# Learned estimates of DFT results for real and hypothetical materials (not calculations)

ML-r2SCAN+rVV10 gives Na2CeYS4 (P2/m) an average LTC at 300 K excluding isotope scattering, from r2SCAN Boltzmann transport calculations of 3.8 W/m-K.

ML-r2SCAN meta-GGA predicts that Rb2BaO2 (P-3m1) (temperature: 300) has an average LTC at 300 K excluding isotope scattering, from r2SCAN Boltzmann transport calculations of 1.59 W/m-K.

ML-r2SCAN+rVV10 gives Cs6ZnBi2Se (R-3m) (temperature: 300) an average LTC at 300 K excluding isotope scattering, from r2SCAN Boltzmann transport calculations of 0.35 W/m-K.

ML-r2SCAN+rVV10 predicts that KYSiS4 (P2_1) (for T = 300 K) has a phonon thermal conductivity of the isotopically pure crystal of 1.12 W/m-K.

ML-r2SCAN meta-GGA predicts that Zn6Te2SeS3 (P21) has an average LTC at 300 K excluding isotope scattering, from r2SCAN Boltzmann transport calculations of 10.9 W/m-K.

ML-r2SCAN meta-GGA gives Sr3Ca2Ag10Ge5Te12Se8 (C2/m) an average LTC at 300 K excluding isotope scattering, from r2SCAN Boltzmann transport calculations of 0.269 W/m-K.

ML-r2SCAN meta-GGA predicts that BaInSb (Cm) (for T = 300 K) has a phonon thermal conductivity of the isotopically pure crystal of 1.76 W/m-K.

ML-r2SCAN+U predicts that NaLiY2Cu4O8 (P1) (for T = 300 K) has a phonon thermal conductivity of the isotopically pure crystal of 4.0 W/m-K.

ML-r2SCAN meta-GGA predicts that La6MoO12 (R-3) (for T = 300 K) has a phonon thermal conductivity of the isotopically pure crystal of 2.99 W/m-K.

ML-r2SCAN+rVV10 predicts that MgB2C6 (P2_1/c) has an average LTC at 300 K excluding isotope scattering, from r2SCAN Boltzmann transport calculations of 60 W/m-K.

ML-r2SCAN+U predicts that Mn3HfO8 (P6_3mc) (for T = 300 K) has a phonon thermal conductivity of the isotopically pure crystal of 16.8 W/m-K.

ML-r2SCAN meta-GGA gives Ba5Ag2O8 (I4/mmm) (for T = 300 K) a phonon thermal conductivity of the isotopically pure crystal of 2.44 W/m-K.